ML-r²SCAN+rVV10 with HSE06 band edges predicts that ruthenium aluminide (110) on Ti-terminated calcium titanate (010) has an n-type Schottky barrier height of 0.48 eV.

ML-r²SCAN predicts that the Mo3Ga/InAlAs2(001) interface has a γ_int of 1.36 J m⁻².

ML-HSE06 predicts that Fe3(AsO4)2·8H2O (space group C2/m) has a predicted energy gap of 3.07 eV.

ML-r²SCAN predicts that GaSc3B4 (space group Pmmm) has a bulk modulus B of 145 GPa.

ML-r²SCAN predicts that Be9InAsIrAu12 (space group C2) has an enthalpy of formation of -0.20 eV/atom.

ML-r²SCAN+U predicts that TiGa3O6 (space group P21/m) has a predicted energy gap of 1.08 eV.

ML-r²SCAN gives In21Tm2B6 (space group Fm-3m) a plasma energy of 3.88 eV.

ML-r²SCAN gives ordered Ga0.5Al0.5Bi (space group I-42d) a bulk resistivity at room temperature of 40.1 micro-ohm cm.

ML-r²SCAN+rVV10 predicts that CuZn(110) on diamond-type carbon(110) (remark: this method failed a lab check) has an interface separation energy of 3.29 J m⁻².

ML-r²SCAN+rVV10 predicts that a neutral Se vacancy in LaY3Sn2Se2 (space group P4/nmm) (Se-rich) has an E_f of 5.12 eV.

ML-r²SCAN predicts that a-Si0.62Mg0.19Ta0.19O1.58N0.22 (remark: a learned potential made the glass) has an energy of formation of -2.66 eV/atom.

ML-r²SCAN+rVV10 gives silver(111) on magnesium tungstate (−111) (remark: this method failed a lab check) an interface separation energy of 0.55 J m⁻².